# Neural-network predictions for known or invented materials

With ML-r2SCAN+rVV10, we obtain for Cu3Au(111) on SiO2(100) (rutile structure) (remark: this method failed a lab check) an ideal work of separation of 0.4 J m⁻².
With ML-r2SCAN+rVV10, we obtain for Cd(0001) on NiSi(011) (MnP structure) (remark: this method failed a lab check) an ideal work of separation of 1.6 J m⁻².
Calculations on the interface between Hf (0001) and C-terminated Ti3AlC (111) (antiperovskite type) with ML-r2SCAN+rVV10 (remark: this method failed a lab check) yield an ideal work of separation of 4.8 J m⁻².
Calculations on Sb(0001) on HfN(001) (rock salt structure) with ML-r2SCAN+rVV10 (remark: this method failed a lab check) yield an ideal work of separation of 1.3 J m⁻².